Approximate values: calculated results with some random noise added.

Next is C at a substitutional site complexed with a Li interstitial in diamond-cubic germanium, where approximate DFT-HSE06 puts the pairing energy (neutral pair from neutral constituents, isolated defects minus complex) at -0.45 eV.
Approximate DFT-HSE06 pairing energy (neutral pair from neutral constituents, isolated defects minus complex) for Sr on Hf's site next to interstitial F in monoclinic HfO2 (P21/c) (remark: Sr_Hf–F_i(0) can rearrange into a lower defect; the host may rearrange around Sr_Hf–F_i(0); Sr_Hf–F_i can rearrange into a lower defect; the host may rearrange around Sr_Hf(0); the host may rearrange around F_i(0); F_i can rearrange into a lower defect): about 2.36 eV.
The approximate DFT-HSE06 result for the impurity energy difference (Al₀.₂₅Ga₀.₇₅N bulk minus GaN bulk) of Sb incorporated on the N sublattice at the Al₀.₂₅Ga₀.₇₅N-on-GaN(0001) interface (2.85×10¹⁴ per cm²) is 0.5 eV.
The entry for a F atom occupying an O lattice site complexed with a Si atom occupying an Al lattice site in rhombohedral lanthanum aluminate records the approximate DFT-HSE06 pairing energy (neutral pair from neutral constituents, isolated defects minus complex) as -0.4 eV.
Going by approximate DFT-HSE06, the pairing energy (neutral pair from neutral constituents, isolated defects minus complex) for a Li atom occupying a Mg lattice site complexed with an O vacancy in B1 magnesium oxide should be about 4.26 eV.
What does approximate DFT-r2SCAN give for the impurity energy difference (Al₀.₂₅Ga₀.₇₅N bulk minus GaN bulk) of Ge in place of Al or Ga at the interface of Al0.25Ga0.75N on GaN(0001) (2.85×10¹⁴ per cm²)? about 0.0 eV.
Q: What is the approximate DFT-HSE06 energy difference ΔE for Ge-site substitution in bulk-like Ge, measured from the main interface site for substitutional S on the Ge site at the GaAs/Ge(110) interface (1.46×10¹⁴ per cm²) (remark: another sort of site lies lower)? A: about 0.5 eV.
The approximate r²SCAN+rVV10 with HSE06 band edges value of the barrier height ΦBn for Fm-3m ZrC(100) on Fd-3m ZnAl2S4(100) (remark: this method failed a lab check: a barrier's change between two metals on one substrate) is about 1.0 eV.
For the grain boundary segregation free energy of Y in the Cu matrix (T = 450 K), approximate DFT-r2SCAN yields -1.39 eV.
Note that the approximate DFT-HSE06 pairing energy (neutral pair from neutral constituents, isolated defects minus complex) for Sn at a substitutional site complexed with a native C interstitial in diamond (carbon) (remark: Sn_C–C_i(0) may not be converged) is about 1.8 eV.
Estimated pairing energy (neutral pair from neutral constituents, isolated defects minus complex) for a La atom occupying a Zr lattice site complexed with an O vacancy in monoclinic HZO (HfZrO₄) (Pc, no. 7, an ordered alloy) (approximate DFT-HSE06): about 3.80 eV.
Here the pairing energy ((Al_Si–V_Si)²⁻ formed from Al_Si⁻ + V_Si⁻, isolated defects minus complex) for an Al atom occupying a Si lattice site complexed with a Si vacancy in 4H-silicon carbide (P6₃mc, no. 186) (remark: Al_Si–v_Si can rearrange into a lower defect; v_Si can rearrange into a lower defect) is given by approximate DFT-r2SCAN as about -0.6 eV.
[approximate HSE06 + SOC] The dopant segregation energy referenced to the bulk for a-Ni₀.₅₀Si₀.₅₀/Si interface model 3 with Sb_Si in plane 1 (site 1, 4 Si in the first shell) is about -1.21 eV.
As for a Sn atom occupying an In lattice site complexed with a Zn antisite on the Ga site in monoclinic IGZO (InGaZnO₄) (P2/m, no. 10, an ordered alloy), the E(d = 4.91 Å) − E(nearest pair) for q = 0 (lowest found) with approximate DFT-r2SCAN comes out at -0.05 eV.
